Properties predicted by machine learning.

ML-r2SCANh run on Mg2 Na2 S6 U1 (No. 12) finished: electronic permittivity = 4.85
ML-r2SCAN run on Ba1 Cl2 Hg2 O2 (No. 127) finished: electronic permittivity by r2SCAN = 4.06